Surrogate-model predictions

3C-SiC, vacancy-assisted O on Si sites (with V_Si) carrying total charge -2 by ML-r2SCAN → migration energy 5.69 eV
HfO2, As_O with a neighbouring V_O in the +3 charge state, polar orthorhombic by estimated r2SCAN → long-range migration barrier 2.1 eV
TiSi2, S on Si moving with a neighbouring V_Si, C54 by ML-r2SCAN → rate-limiting migration barrier 0.97 eV
GaN (P63mc), interstitial silver diffusion, wurtzite, charge +2 by ML-predicted r2SCAN → migration barrier 0.81 eV
α-Al2O3, diffusing C interstitials with charge 0 by ML-predicted r2SCAN → diffusion barrier 2.36 eV
GaP (F-43m), -2 state of C substituting Ga and migrating via a Ga vacancy, zinc-blende by ML-estimated HSE06 → diffusion barrier 2.93 eV
ZnTe, Ta(i)^+5, zinc-blende by surrogate r2SCAN → migration energy 1.93 eV
GaSb (F-43m), Mo migration by the vacancy mechanism, zinc-blende, on Ga's site, paired with a vacancy of Ga, charge 0 by estimated r2SCAN → migration barrier 1.76 eV
LaAlO3 (R-3c), S on interstitial sites with charge -2, rhombohedral by surrogate HSE06 → activation energy for migration 1.27 eV
NiSi2 (Fm-3m), iodine migration by the vacancy mechanism, fluorite-type, on Ni's site, paired with a vacancy of Ni by ML-r2SCAN → activation energy for migration 3.22 eV
zinc-blende InP, vacancy-assisted C on P sites (with V_P) [0] by ML-r2SCAN → rate-limiting migration barrier 2.22 eV
AlAs (F-43m), Ta migration by the interstitial mechanism, zinc-blende, charge +3 by surrogate r2SCAN → migration barrier 1.75 eV